Calculated results with some random noise added

approximate r2SCAN meta-GGA predicts that V$_{\mathrm{O}}$-mediated C$_{\mathrm{O}}$ diffusion in bixbyite In$_{2}$O$_{3}$ (q = 0) (remark: r2SCAN's barrier changed by -0.36 eV from the smaller supercell to the larger, so it may not be converged in the cell's size) has a barrier to migration along, but not necessarily only along, [1 1 1] of 1.86 eV. approximate HSE06 hybrid DFT gives the (Mg$_{\mathrm{Ga}}$–As$_{\mathrm{Ga}}$) defect complex in zinc blende GaAs (F$\bar{4}$3m) a transition level ε(−1/0) measured down from the CBM of 0.34 eV. approximate HSE06 hybrid DFT gives the (V$_{\mathrm{O}}$–Sr$_{\mathrm{Zr}}$) defect complex in monoclinic ZrO$_{2}$ (P2$_{1}$/c) a transition level ε(−2/−1) measured from the VBM of 4.95 eV. approximate HSE06 hybrid DFT gives the (N$_{\mathrm{O}}$–N$_{\mathrm{O}}$) defect complex in Si$_{2}$N$_{2}$O (Cmc2$_{1}$) a transition level ε(−2/0) measured from the VBM of 2.06 eV. approximate HSE06 hybrid DFT gives the (Si$_{\mathrm{Al}}$–Hf$_{\mathrm{Al}}$) defect complex in theta-Al$_{2}$O$_{3}$ a pair binding energy (positive if bound) for (Hf$_{\mathrm{Al}}$–Si$_{\mathrm{Al}}$) (q = -2) formed from Hf$_{\mathrm{Al}}$ (q = -1) + Si$_{\mathrm{Al}}$ (q = -1) of 1.46 eV. approximate HSE06 hybrid DFT gives the (Zr$_{\mathrm{Al}}$–Y$_{\mathrm{Al}}$) defect complex in 2H-AlN a pair binding energy (positive if bound) for (Y$_{\mathrm{Al}}$–Zr$_{\mathrm{Al}}$) (q = 0) formed from Y$_{\mathrm{Al}}$ (q = 0) + Zr$_{\mathrm{Al}}$ (q = 0) of -0.07 eV. approximate HSE06 hybrid DFT gives Hf on Si's site in beta-Si3N4 (P63/m) a transition level ε(−1/0) measured down from the CBM of 1.12 eV. approximate HSE06 hybrid DFT gives the (V$_{\mathrm{O}}$–N$_{\mathrm{O}}$) defect complex in rutile GeO$_{2}$ a pair binding energy (positive if bound) for (N$_{\mathrm{O}}$–V$_{\mathrm{O}}$) (q = -1) formed from N$_{\mathrm{O}}$ (q = -1) + V$_{\mathrm{O}}$ (q = 0) of 0.72 eV. approximate HSE06 hybrid DFT gives the (Si$_{\mathrm{Ga}}$–F$_{\mathrm{O}}$) defect complex in β-Ga$_{2}$O$_{3}$ (C2/m) a pair binding energy (positive if bound) for n-type limit, E$_{F}$ = E$_{c}$ of -0.95 eV. approximate HSE06 hybrid DFT gives Mg on Hf's site next to W on Hf's site in HfZrO4 (Pc) (an ordered alloy) a transition level ε(0/+1) measured from the VBM of 1.04 eV. approximate HSE06 hybrid DFT predicts that Pt on Si's site next to Se on Si's site in diamond cubic Si (Fd-3m) has a pair binding energy (positive if bound) for (Pt$_{\mathrm{Si}}$–Se$_{\mathrm{Si}}$) (q = 0) formed from Pt$_{\mathrm{Si}}$ (q = -1) + Se$_{\mathrm{Si}}$ (q = +1) of 1.52 eV. approximate HSE06 hybrid DFT gives the (Mg$_{\mathrm{Ga}}$–C$_{\mathrm{Ga}}$) defect complex in alpha-GaN a pair binding energy (positive if bound) for (C$_{\mathrm{Ga}}$–Mg$_{\mathrm{Ga}}$) (q = 0) formed from C$_{\mathrm{Ga}}$ (q = +1) + Mg$_{\mathrm{Ga}}$ (q = -1) of 0.59 eV. approximate HSE06 hybrid DFT predicts that N on O's site next to Sr on Hf's site in HfO2 (Pca21) has a transition level ε(−2/−1) measured from the VBM of 3.14 eV. approximate HSE06 hybrid DFT gives Mg on Si's site next to interstitial Li in α-quartz SiO2 (P3221) a pair binding energy (positive if bound) for (Mg$_{\mathrm{Si}}$–Li$_{\mathrm{i}}$) (q = 0) formed from Mg$_{\mathrm{Si}}$ (q = -1) + Li$_{\mathrm{i}}$ (q = +1) of 1.59 eV. approximate HSE06 hybrid DFT gives the (In$_{\mathrm{Ge}}$–C$_{\mathrm{Ge}}$) defect complex in diamond-cubic Ge a pair binding energy (positive if bound) for neutral pair from neutral constituents of 0.48 eV. approximate HSE06 hybrid DFT gives Al on B's site next to C on N's site in h-BN (P63/mmc) a pair binding energy (positive if bound) for E$_{F}$ = E$_{v}$ + E$_{g}$/2 of -0.27 eV. approximate r2SCAN meta-GGA predicts that Ag migration by the interstitial mechanism in GaP (F-43m) (zinc-blende, charge +1) has an energy barrier for three-dimensional migration of 0.31 eV. approximate HSE06 hybrid DFT gives Si on Zn's site next to Sn on Zn's site in wurtzite ZnO (P63mc) a pair binding energy (positive if bound) for neutral pair from neutral constituents of 0.89 eV. approximate HSE06 hybrid DFT predicts that Be on C's site next to P on C's site in C (Fd-3m) has a transition level ε(0/+1) measured from the VBM of 1.24 eV. approximate HSE06 hybrid DFT predicts that the (F$_{\mathrm{i}}$–V$_{\mathrm{Si}}$) defect complex in 4H-SiC (remark: v_Si–F_i can rearrange into a lower defect) has a transition level ε(−2/−1) measured from the VBM of 2.24 eV. approximate r2SCAN meta-GGA predicts that Sb migration by the interstitial mechanism in BeO (P63mc) (wurtzite, charge -1) has a barrier to migration along the (0 0 1) plane of 1.33 eV. approximate r2SCAN meta-GGA predicts that V$_{\mathrm{Ti}}$-mediated Cr$_{\mathrm{Ti}}$ diffusion in rock salt TiN (remark: The lowest form has the vacancy as far from the guest as the definition allows, so they may repel, and be kept together only by the definition) has an energy barrier for three-dimensional migration of 3.67 eV. approximate HSE06 hybrid DFT predicts that the (Hf$_{\mathrm{Y}}$–Ge$_{\mathrm{Y}}$) defect complex in cubic Y$_{2}$O$_{3}$ (remark: some electrons of Ge_Y(-3) may be the host's own) has a pair binding energy (positive if bound) for n-type limit, E$_{F}$ = E$_{c}$ of 0.42 eV. approximate r2SCAN meta-GGA gives V$_{\mathrm{Nb}}$-mediated Ru$_{\mathrm{Nb}}$ diffusion in bcc Nb an energy barrier for three-dimensional migration of 0.84 eV. approximate HSE06 hybrid DFT gives the (Zr$_{\mathrm{Sc}}$–Si$_{\mathrm{Sc}}$) defect complex in C-type Sc$_{2}$O$_{3}$ a transition level ε(−2/−1) measured from the VBM of 5.64 eV. approximate HSE06 hybrid DFT predicts that diffusion of interstitial Cr in bulk 2H-MoS$_{2}$ (q = +1, unpaired electrons: 5) has a barrier to migration along the (0 0 1) plane of 0.28 eV.